Estimated by a model fitted to DFT

La(111) on Sn-ended Zr2SnC(0001) (211 MAX structure)
functional: ML-estimated r2SCAN+rVV10
remark: this method has passed no lab check, and failed one on pairs that react
work of separation: 2.7 J/m²

NbAu2 (10-11) [P6/mmm] on top of TaAs2 (20-1) [C2/m]
functional: ML-estimated r2SCAN+rVV10
work of separation: 2.48 J/m²

Pm-3m Pd3Sn(111) on Fd-3m C(111)
functional: ML-estimated r2SCAN+rVV10
remark: this method failed a lab check: work of separation
work of separation: 3.77 J/m²

Cu (110) [Fm-3m] on top of Pd (111) [Fm-3m]
functional: ML-estimated r2SCAN+rVV10
work of separation: 3.54 J/m²

P63/mmc Ta4AlC3(0001) on Pnma Ir2Si(100)
functional: ML-estimated r2SCAN+rVV10
work of separation: 5.59 J/m²

WSi2 (101) [I4/mmm] on top of Ru5Si3 (100) [Pbam]
functional: ML-estimated r2SCAN+rVV10
work of separation: 4.8 J/m²

PaIr3 (111) [Pm-3m] on top of Au (111) [Fm-3m]
functional: ML-estimated r2SCAN+rVV10
work of separation: 3.3 J/m²

Al3Sc (111) on a Nb2C (0001) substrate
functional: ML-estimated r2SCAN+rVV10
remark: this method has passed no lab check, and failed one on pairs that react
work of separation: 3.86 J/m²

Ti5Al2C3 (0001) [R-3m] on top of ZrW2 (110) [Fd-3m]
functional: ML-estimated r2SCAN+rVV10
work of separation: 4.32 J/m²

I4/mmm In(101) on P63/mmc Ti(0001)
functional: ML-estimated r2SCAN+rVV10
work of separation: 2.73 J/m²

Pd (001) on a Zr-terminated ZrB2 (0001) substrate
functional: ML-estimated r2SCAN+rVV10
remark: this method has passed no lab check, and failed one on pairs that react
work of separation: 5.73 J/m²

Be (0001) on a TiAl-terminated Ti3AlN (001) substrate
functional: ML-estimated r2SCAN+rVV10
remark: this method has passed no lab check, and failed one on pairs that react
work of separation: 2.88 J/m²

MnIr (112) [P4/mmm] on top of PbO (100) [Pbcm]
functional: ML-estimated r2SCAN+rVV10
remark: this method failed a lab check: work of separation
work of separation: 0.98 J/m²

I4/mcm TiSb2(101) on Fm-3m GdSb(100)
functional: ML-estimated r2SCAN+rVV10
work of separation: 1.43 J/m²

La (0001) [P6_3/mmc] on top of TaO2 (100) [P4_2/mnm]
functional: ML-estimated r2SCAN+rVV10
work of separation: 1.9 J/m²

PbF4 (001) [I4/mmm] on top of CdSe (110) [F-43m]
functional: ML-estimated r2SCAN+rVV10
work of separation: 0.66 J/m²